# Estimates from a network trained on simulations

compound & space group & case & theory & remark & result \\
\hline
orthorhombic CuNaS3Ti & Pnma, no. 62 & Cr atom occupying a Cu lattice site & ML-HSE06 & further charges may be stable & charge-state transition level (+/0) referenced to the VBM 0.58 eV \\
Zr3Cr2Pd5Rh5 & Cmmm & - & ML-r²SCAN & - & bare plasma frequency ωpl 3.16 eV \\
CaAg2Zr & Amm2 & - & ML-r²SCAN & - & bare plasma frequency ωpl 2.93 eV \\
PtSc2O4 & Fd-3m & - & ML-r²SCAN & - & average LTC at 300 K excluding isotope scattering, from r2SCAN Boltzmann transport calculations 8.7 W/(m K) \\
triclinic C16H16O5S (1-20) surface & P-1, no. 2 & - & ML-r²SCAN+rVV10 & - & E_vac − E_VBM 5.58 eV \\
Li(110) on ZrSi2(001) (C49 structure) & - & - & ML-r²SCAN+rVV10 & this method failed a lab check & work of interfacial separation per unit area 1.93 J m-2 \\
tetragonal ordered HgSe0.5Te0.5 (110) surface & P-4m2, no. 115 & - & ML-r²SCAN+rVV10 & - & surface energy per unit area 0.27 J m-2 \\
monoclinic ordered Ge0.4375Si0.5625 & Pm, no. 6 & Al atom occupying a Ge lattice site, at the chemical potential limit most favorable to the defect & ML-r²SCAN with HSE06 band edges & further charges may be stable & defect formation energy with EF halfway between the VBM and CBM 0.27 eV \\